Sr3CaLa2Te9Se3 (R3m) by ML-DFT (r2SCAN) → formation energy from the elements -1.5 eV per atom
amorphous germanium-tellurium-selenium (32 at.% Ge, 31 at.% Te and 37 at.% Se) by ML-r²SCAN+rVV10 (remark: a learned potential made the glass) → Young's modulus 19 GPa
LaKO3 (Pnma) by ML-DFT (r2SCAN) → bulk elastic modulus 67 GPa
tetragonal Cs₂Zn₆Te₇ (P4₂nm, no. 102) by ML-r²SCAN+rVV10 → static εr 11
I4̄2m copper cadmium germanium selenide (103) with an Im3̄m niobium(110) overlayer by ML-r²SCAN+rVV10 with HSE06 band edges (remark: this method failed a lab check) → electron Schottky barrier 0.2 eV
amorphous In12Te84Ge4 by ML-r²SCAN+rVV10 (remark: a learned potential made the glass) → formation energy 0.0 eV per atom
CaTi2AlPd2 (P2/c) by ML-DFT (r2SCAN) → shear modulus 32 GPa
In₀.₅₆₂₅Al₀.₀₆₂₅Ga₀.₃₇₅As–AlGaSb (Al fraction 0.4375) heterointerface on a (001) InP substrate by ML-HSE06+SOC (remark: this method failed a lab check) → hole barrier from In₀.₅₆₂₅Al₀.₀₆₂₅Ga₀.₃₇₅As into Al₀.₄₃₇₅Ga₀.₅₆₂₅Sb -0.7 eV
orthorhombic NaPt₃O₆ (Cmmm, no. 65) by ML-DFT (r2SCAN) → estimated band gap 0.0 eV
monoclinic Sc₃Fe₃Ir₂O₁₄ (P2, no. 3) by ML-hybrid DFT (HSE06) → optical dielectric constant 7.8
rhombohedral Y₂SiSe (R3̄m, no. 166), neutral vacant Se site (Va_{Se}), μ_Se at the Se-rich limit by ML-r²SCAN+rVV10 → formation energy E_f 4.9 eV
monoclinic CaMo₅O₈(310) surface (C2/c, no. 15), from the bulk band edges by ML-r²SCAN+U → ionisation energy 4.3 eV
orthorhombic MnV₂SbO₈ (Cmmm, no. 65) by ML-DFT (r2SCAN) → shear modulus 103 GPa
film of Fm3̄m platinum(100) on Fm3̄m calcium fluoride (110) by ML-r²SCAN+rVV10 (remark: this method failed a lab check) → work of separation 0.7 J/m^2
amorphous germanium-arsenic-tellurium-selenium (18 at.% Ge, 28 at.% As, 25 at.% Te and 29 at.% Se) by ML-hybrid DFT (HSE06) (remark: a learned potential made the glass) → estimated energy gap excluding band tails 1.7 eV
Na6CdBr8 (Fm-3m) by ML-r²SCAN+rVV10 → formation energy from the elements -1.7 eV per atom
orthorhombic Ca₃Mg₃VZn₂O₁₂ (Pna2₁, no. 33) by ML-hybrid DFT (HSE06) → shear modulus 47 GPa
amorphous germanium-arsenic-sulfur (18 at.% Ge, 44 at.% As and 38 at.% S) by ML-r²SCAN+D3 (remark: a learned potential made the glass) → estimated energy gap excluding band tails 1.7 eV
iridium(111) coating on gallium oxide (011̄2) (corundum type) by ML-r²SCAN+rVV10 with HSE06 band edges → electron Schottky barrier 1.7 eV
cubic Ba₂ZrPoO₆(210) surface (Fm3̄m, no. 225) by ML-DFT (r2SCAN) → ionisation energy 4.2 eV
monoclinic Mg₃ZrO₅(010) surface (Pc, no. 7) by ML-DFT (r2SCAN) → ionisation energy 5.7 eV
Lu2Ti2Bi2SeO9 (P-1) by ML-DFT (r2SCAN) → optical dielectric constant 6.1
InVO3 (C2/c) by ML-r²SCAN+U → shear modulus 66 GPa
orthorhombic Y₈GeBi₅ (Amm2, no. 38) by ML-r²SCAN+rVV10 → plasma energy 1.8 eV